# Values estimated by a neural network for possibly hypothetical materials (not calculations)

Calculations on Ti6Nb5 (C2/m) with ML-r2SCAN yield an intraband plasma energy at the r2SCAN level of 3.4 eV.
Calculations on Se vacancy in Ag2Ga2Te3Se (C2) (in the growth that favours it most) with ML-r2SCAN+rVV10 with HSE06 band edges (remark: further charges may be stable) yield a formation energy with the Fermi level at midgap of 1.7 eV.
Calculations on lithium metathiogermanate (P1) with ML-r2SCAN yield an electronic dielectric permittivity εel (r2SCAN meta-GGA) of 4.3.
Calculations on K2Tl2MnCl6 (C2) with ML-r2SCAN+rVV10 yield a formation energy from the elements of -1.7 eV per atom.
Calculations on Pd2B on c-BN(001) with ML-r2SCAN yield an interfacial energy of 4.1 J/m^2.
Calculations on the β-Al0.25In0.5Ga1.25O3/β-Al1.5In0.5O3 heterojunction, pseudomorphic on β-Al1.5In0.25Ga0.25O3(−201) with an ML model of a dielectric-dependent hybrid+SOC (remark: this method failed a lab check) yield a valence band offset ΔEv (positive if lower in the second layer) of 0.4 eV.
Calculations on SmZn4Au5 (P4/mmm) with ML-r2SCAN yield an intrinsic resistivity at 300 K of 17 uOhm cm.
Calculations on In3Ga2Sb5O15 (P-1) with ML-r2SCAN yield an effective mass (holes) of 4 mₑ.
With ML-r2SCAN+rVV10, we obtain for selenium monosulfide (P212121) an effective mass (holes) of 1.5 mₑ.
With ML-r2SCAN with HSE06 band edges, we obtain for a V(P) center in Ga3FeSiAsP4 (P-43m) (remark: further charges may be stable) a (+/0) donor level above the valence band of 0.7 eV.
With ML-r2SCAN+U, we obtain for CaFe3SnP3O14 (P21/c) an effective mass (holes) of 35 mₑ.
Calculations on LaNd6Y3In4Sn10 (I4/mmm) with ML-r2SCAN (remark: 4f levels left out) yield an estimated Eg of 0.0 eV.